However they are worded, all statements below give machine-learned estimates of the named method's results, not calculations or measurements. Some random noise has been added.

We consider the 1NN complex of an interstitial Ru atom with a single C atom replacing O in hafnon, HfSiO4, for which the estimated HSE06 pair binding energy (energy of the isolated neutral defects minus that of the neutral pair) is 5.5 eV.
The estimated HSE06 functional places the binding energy (drop in energy from two distant neutral defects to one neutral pair) for the nearest-neighbour pair of interstitial Hf and an extra W atom between lattice sites in BeO at 0.2 eV.
What does estimated HSE06 give for the pair binding strength (energy by which the neutral pair lies below its separate neutral constituents) of zinc-blende GaP containing a single Pt atom replacing Ga and one Ca atom in place of a host Ga atom as nearest neighbours? about 0.4 eV.
Entry for a defect pair in wurtzite BeO with interstitial Pt next to one N atom in an interstitial position: estimated HSE06 pair stabilization energy (energy saved by combining two neutral defects into a neutral complex) = 6.6 eV.
With exchange and correlation described by estimated HSE06, the pair binding strength (energy by which the neutral pair lies below its separate neutral constituents) for a vacancy left by a missing Se atom in the first coordination shell of an adsorbed Pt atom in monolayer MoSe2 is 3.46 eV.
If estimated HSE06 is used for the first-neighbour pair formed by a single Zr adatom and Ca substituting for W in monolayer WSe2, the resulting defect-pair binding energy (all species neutral, positive for attraction) is 1.47 eV.
Estimated neutral-pair binding energy for a single Sb atom replacing O immediately neighbouring Re substituting for Ti in tetragonal SrTiO3 (estimated HSE06): 1.4 eV.
The predicted pair binding energy for a defect pair in rutile GeO2 with the Ge monovacancy next to Ca occupying one Ge site (remark: all defects neutral), using estimated HSE06, is about 0.5 eV.
Estimated HSE06 predicts the neutral-pair binding energy for a single S interstitial as a nearest neighbour of a single vanadium interstitial in ZnTe (F-43m) to be about 2.3 eV.
